Ga3 Mg1 (111) [No. 136]
functional: ML-DFT (r2SCAN)
electron work function: 3.98 eV

RuPt6Zn [P4/mmm]
functional: ML-DFT (r2SCAN)
bulk modulus K: 253 GPa